{"compound": "tungsten carbide (W3C5)", "space_group": "Pmn21", "method": "ML-r2SCAN", "unscreened plasma frequency [eV]": 2.97}
{"compound": "hexagonal NbSe2(0001) on top of grossite CaAl4O7(110)", "method": "ML-r2SCAN+rVV10 with HSE06 band edges", "remark": "this method failed a lab check", "n-type Schottky barrier [eV]": 4.31}
{"compound": "β-Al0.25In0.5Ga1.25O3–β-Ga2O3 heterointerface, pseudomorphic on β-AlGaO3(001)", "method": "an ML model of a dielectric-dependent hybrid with spin–orbit coupling", "remark": "this method failed a lab check", "conduction band offset E_c(second layer) − E_c(first layer) [eV]": 0.30}
{"compound": "largely disordered AuTi deposited on amorphous HfO2, with 2 O/nm² at the interface", "method": "ML-r2SCAN", "remark": "a learned potential made the glass; this method failed a lab check", "Φ_m,eff [eV]": 3.94}
{"compound": "Sr3P14", "space_group": "P21/c", "system": "Se on P's site", "method": "ML-HSE06", "remark": "further charges may be stable", "(0/+) charge transition level above the VBM [eV]": 1.66}
{"compound": "terbium zirconium carbide (Tb2Zr3C4)", "space_group": "C2/m", "method": "ML-r2SCAN", "G [GPa]": 101}
{"compound": "RbBe3GeAu18", "space_group": "R-3m", "method": "ML-r2SCAN+rVV10", "estimated E_g [eV]": 0.00}
{"compound": "silver cobalt sulfide (Ag8Co5S16)", "space_group": "Cm", "method": "ML-r2SCAN+U", "estimated E_g [eV]": 0.00}
{"compound": "lutetium aluminum oxide (LuAl3O6)", "space_group": "C2/c", "method": "ML-HSE06", "high-frequency dielectric constant ε_∞": 3.18}
{"compound": "film of orthorhombic ZrPtGe(100) on tetragonal Mo2B(001), lattice match 3", "method": "ML-r2SCAN+rVV10", "remark": "this method failed a lab check", "W_sep [J m⁻²]": 4.64}
{"compound": "trigonal Pr2O2Se(01-11)/orthorhombic PdSe2(001) interface", "method": "ML-r2SCAN+rVV10 with HSE06 band edges", "remark": "4f levels left out", "valence band offset E_v(film) − E_v(substrate) [eV]": -0.28}
{"compound": "amorphous Ge14Se66Te20", "method": "ML-r2SCAN", "remark": "a learned potential made the glass", "static relative permittivity": 12.2}
{"compound": "calcium samarium technetium antimonide (Ca3Sm3TcSb2)", "space_group": "P-62m", "method": "ML-r2SCAN", "remark": "4f levels left out", "estimated E_g [eV]": 0.00}
{"compound": "amorphous Nb0.68Ti0.13W0.12Si0.07O2.46", "method": "ML-r2SCAN+rVV10", "remark": "a learned potential made the glass", "E [GPa]": 60}
{"compound": "tetragonal Pd4Se(001) on top of trigonal Ho2O2Se(0001)", "method": "ML-r2SCAN+rVV10 with HSE06 band edges", "remark": "this method failed a lab check; 4f levels left out", "n-type Schottky barrier [eV]": 2.08}
{"compound": "cadmium sulfide(001)", "space_group": "Pnma", "method": "ML-r2SCAN", "ionization energy [eV]": 6.10}
{"compound": "amorphous Si0.45Na0.27Ti0.14Zr0.14O1.595", "method": "ML-r2SCAN", "remark": "a learned potential made the glass", "static relative permittivity": 8.4}
{"compound": "(Ba,Al)O_x-inserted amorphous SiO2/HfO2 (inserted cations: 75% Ba, 25% Al)", "method": "ML-r2SCAN", "remark": "a learned potential made the glass; this method failed a lab check; the HfO2 is largely crystalline", "gate threshold voltage shift [V]": -1.076}
{"compound": "Cu3Au(111) on LiYF4(101) (scheelite structure)", "method": "ML-r2SCAN+rVV10 with HSE06 band edges", "n-type Schottky barrier [eV]": 4.41}
{"compound": "W3Mg deposited on amorphous ZrO2", "method": "ML-r2SCAN", "remark": "a learned potential made the glass; this method failed a lab check", "Φ_m,eff [eV]": 3.62}
{"compound": "Sc4GeTe2", "space_group": "I-42d", "method": "ML-r2SCAN", "estimated E_g [eV]": 0.00}
{"compound": "Al0.0625Ga0.9375Sb–In0.125Al0.1875Ga0.6875Sb heterointerface, pseudomorphic on InAs0.6875Sb0.3125(001)", "method": "ML-HSE06 with spin–orbit coupling", "remark": "this method failed a lab check", "valence band offset E_v(first layer) − E_v(second layer) [eV]": 0.09}
{"compound": "titanium vanadium chromium sulfide (TiVCrS6)", "space_group": "P63mc", "system": "neutral sulfur vacancy defect, under sulfur-rich conditions", "method": "ML-r2SCAN", "E_form [eV]": 0.85}
{"compound": "nickel aluminum zirconium nitride (Ni2AlZr2N5)", "space_group": "Pc", "system": "(010) facet", "method": "ML-r2SCAN+rVV10", "specific surface energy [J m⁻²]": 1.88}